Formula	Symmetry	Method	Static dielectric constant κ
triclinic Bi4SrSi3O13	P-1, No. 2	ML-r2SCANh	27